Surrogate-model predictions for materials that may not exist (not simulated directly)

1. Cs3Pb2SnCl9 in P-3m1, #164: ML-r2SCAN+rVV10 formation energy per atom -1.75 eV per atom
2. Cs2ZrTeSe2 in Cmmm, #65: ML-r2SCAN+rVV10 formation energy per atom -1.50 eV per atom
3. Ta7Cu16TcO32 in C2, #5: ML-r2SCAN+U formation energy per atom -1.82 eV per atom
4. Ba6InN in C2/m, #12: ML-r2SCAN+rVV10 formation energy per atom -0.35 eV per atom